Calculated results with some random noise added

| Compound | Space group | Case | Method | Remark | Result |
|---|---|---|---|---|---|
| monoclinic zirconia | P21/c | chlorine-for-oxygen substitution adjacent to a hafnium-for-zirconium substitution | approximate HSE06 | - | pair binding energy (Cl_O (q = -1) + Hf_Zr (q = 0) → (Cl_O-Hf_Zr) (q = -1), isolated defects minus complex) -0.27 eV |
| monoclinic hafnium oxide | - | nitrogen-for-oxygen substitution adjacent to a vacant oxygen site | approximate HSE06 | - | trap level E_t − E_v (1−/2−) 5.7 eV |
| wurtzite gallium nitride | - | carbon-for-gallium substitution adjacent to a manganese-for-gallium substitution | approximate HSE06 | - | pair binding energy (C_Ga (q = +1) + Mn_Ga (q = 0) → (C_Ga-Mn_Ga) (q = +1), isolated defects minus complex) 0.4 eV |
| 4H-SiC | P63mc | Mg on Si's site next to Mg on Si's site | approximate HSE06 | Mg_Si–Mg_Si can rearrange into a lower defect | pair binding energy (Fermi energy at the valence band edge, isolated defects minus complex) -0.32 eV |
| wurtzite aluminum nitride | - | calcium-for-aluminum substitution adjacent to an yttrium-for-aluminum substitution | approximate HSE06 | - | pair binding energy (Ca_Al (q = -1) + Y_Al (q = 0) → (Ca_Al-Y_Al) (q = -1), isolated defects minus complex) -0.16 eV |
| wurtzite ZnO | P63mc | N on O's site next to interstitial Zn | approximate HSE06 | - | pair binding energy (neutral pair from neutral constituents, isolated defects minus complex) 2.73 eV |
| alpha-alumina | R-3c | carbon-for-aluminum substitution adjacent to a chlorine-for-oxygen substitution | approximate HSE06 | C_Al–Cl_O can rearrange into a lower defect | pair binding energy (neutral pair from neutral constituents, isolated defects minus complex) 4.85 eV |
| alpha-quartz silica | P3221 | hafnium-for-silicon substitution adjacent to a zirconium-for-silicon substitution | approximate HSE06 | - | pair binding energy (neutral pair from neutral constituents, isolated defects minus complex) -0.4 eV |
| monoclinic HZO | Pc | aluminum-for-zirconium substitution adjacent to a titanium-for-hafnium substitution, an ordered alloy | approximate HSE06 | - | pair binding energy (Al_Zr (q = 0) + Ti_Hf (q = 0) → (Al_Zr-Ti_Hf) (q = 0), isolated defects minus complex) -0.11 eV |
| zincblende gallium arsenide | F-43m | Br_i migration, charge state -1 | approximate r2SCAN | - | 3D migration barrier 0.57 eV |
| B3 aluminum arsenide | - | beryllium-for-aluminum substitution adjacent to a vacant arsenic site | approximate HSE06 | the host may rearrange around Be_Al–v_As(-2) | pair binding energy (Be_Al (q = -1) + Va_As (q = -1) → (Be_Al-Va_As) (q = -2), isolated defects minus complex) -0.27 eV |
| CuAu-I ordered InGaAs2 | - | tellurium-for-arsenic substitution adjacent to a vacant arsenic site, an ordered alloy | approximate HSE06 | - | trap level E_t − E_v (2+/0) 0.74 eV |
| β-Ga2O3 | C2/m | F on O's site next to Ti on Ga's site | approximate HSE06 | - | pair binding energy (Fermi level at the host's own trapped hole's level, isolated defects minus complex) -0.91 eV |
| ZB indium phosphide | - | sulfur-for-phosphorus substitution adjacent to a silicon-for-indium substitution | approximate HSE06 | at or just beyond a band edge in HSE06 | trap level E_t − E_v (1+/0) 1.23 eV |
| TiO2 | I41/amd | Fe migration by the interstitial mechanism, anatase, charge +3, unpaired electrons: 5 | approximate r2SCAN | - | 3D migration barrier 0.75 eV |
| InGaZnO4 | P2/m | Zn on Ga's site next to a vacancy of O, an ordered alloy | approximate HSE06 | - | trap level E_t − E_v (1+/1−) 2.55 eV |